README: all listed values are machine-learned estimates of what the stated method would give and should not be cited as calculations or measurements. Some random noise has been added.

With surrogate r²SCAN, the interface segregation energy for the amorphous Hf₂La₂O₇/Si(100) heterointerface hosting an interstitial hafnium atom (remark: an idealized interface; a learned potential made the glass) is -3.0 eV.
Surrogate r²SCAN energy of segregation (dopant at the optimal interface site minus dopant in the semiconductor) for iron at an interstitial site at the Li/SiGe(110) interface (remark: an idealized interface): -1.0 eV.
The surrogate r²SCAN number for the segregation energy (dopant energy at the best interface site minus that inside the semiconductor) of substitutional antimony at the interface of Ti₃Rh₅ on Si(111) (remark: an idealized interface) is -1.3 eV.
With exchange and correlation described by surrogate r²SCAN, the dopant segregation energy for the phosphorus-on-Si substitution in the interfacial region of TiCr₂ (relaxed from COD 1525361)/Si(111) (remark: an idealized interface) is -1.0 eV.
The surrogate r²SCAN prediction for the segregation energy (minimum dopant energy over interface sites minus its energy within the semiconductor) of a single gold interstitial at the interface of Cd on Si(110) (remark: an idealized interface) is -2.8 eV.
According to surrogate r²SCAN, the segregation energy (best interface site versus semiconductor bulk, negative values favour pile-up) for boron at a site normally held by Si at the buried interface of WC (WC type)-covered Si(111) (remark: an idealized interface) equals -0.70 eV.
With surrogate r²SCAN, the segregation energy (negative when the best interface site is more stable than a site inside the semiconductor) for an interface between Hf and Si(100) containing the tin-on-Si substitution (remark: an idealized interface) is -0.1 eV.
With surrogate r²SCAN, the solute segregation energy (energy with the dopant at its preferred interface site less that with it in the semiconductor) for one cobalt atom in an interstitial position at the Si(100) face beneath a layer of Pt₅Ga₃ (remark: an idealized interface) is -1.20 eV.
Estimated interfacial segregation energy (energy at the preferred interface site, taking the semiconductor interior as zero) for one indium atom in place of a host Ge atom placed at the Mo-on-Ge(110) interface (remark: an idealized interface) (surrogate r²SCAN): about -1.7 eV.
This section concerns the fluorine interstitial at the interface of V₃Si on Ge(100) (remark: an idealized interface), whose bulk-to-interface transfer energy (dopant energy at the best interface site minus that in the semiconductor) in surrogate r²SCAN is about -1.2 eV.
Based on surrogate r²SCAN, the dopant segregation energy (positive if the dopant prefers the semiconductor interior to every interface site) for vanadium at an interstitial site at the interface of Ge(111) with an overlayer of Ru (remark: an idealized interface) is estimated at -2.7 eV.
In surrogate r²SCAN, the segregation energy (final minus initial energy as the dopant leaves the semiconductor interior for the best interface site) associated with the Mn_i defect sitting between the Ti (hcp) film and the Si(110) surface (remark: an idealized interface) is -3.24 eV.
Question: For the Co_i defect located at the Ge(111)/NiGe boundary (remark: an idealized interface), what is the interface segregation energy in surrogate r²SCAN? Answer: -2.3 eV.
Q: What is the surrogate r²SCAN best-site segregation energy for an interstitial tungsten atom at the interface of W on Ge(100) (remark: an idealized interface)? A: -3.3 eV.
The predicted segregation energy (final minus initial energy as the dopant leaves the semiconductor interior for the best interface site) for an extra sodium atom between lattice sites in the interfacial region of WC (WC type)/Ge(111) (remark: an idealized interface), using surrogate r²SCAN, is 0.4 eV.
In the surrogate r²SCAN description of a single zinc atom replacing Si sitting between the Ta₂Ni (relaxed from COD 1524530) film and the Si(100) surface (remark: an idealized interface), the energy of segregation (dopant at the optimal interface site minus dopant in the semiconductor) is -1.7 eV.
The table lists the surrogate r²SCAN bulk-to-interface segregation energy for the manganese interstitial at the interface that Si(100) forms with TiIr (remark: an idealized interface) as -2.74 eV.
The surrogate r²SCAN value of the interface segregation energy (referenced to the dopant inside the semiconductor, negative if the best interface site attracts it) for the LaGe/Ge(100) interface with a single nitrogen atom replacing Ge (remark: an idealized interface) is -2.77 eV.
